ML estimates for known or invented materials (not calculations).

[ML-HSE06] BaPdF6 (barium palladium fluoride) (R-3): predicted band gap = 4.45 eV
[ML-r2SCAN] AsBCaO5 (P31): static permittivity = 9.3
[ML-r2SCAN] Al3LaMn4Sr3Zn(001) surface (C2/m): adsorption energy of S by r2SCAN = -3.07 eV
[ML-r2SCAN] Li-Ho-Cu-Pt compound Li2Ho2Cu2Pt (P-1): plasma frequency = 3.39 eV
[ML-HSE06] K8PoPdRuBr12 (Pm-3m): predicted band gap = 1.77 eV
[ML-r2SCAN] Sr4Ti3O10 (Fmm2): mean electron mass = 0.90 electron masses
[ML-HSE06+SOC] ZnCdSe (Zn content 56.25%)/MgS interface on Ge(110) (remark: this method failed a lab check): electron barrier from the first layer into the second = 1.02 eV
[ML-PBEsol+SOC] Mg-Tl compound Mg2Tl (P-62m): resistivity at 300 K = 23.1 μΩ cm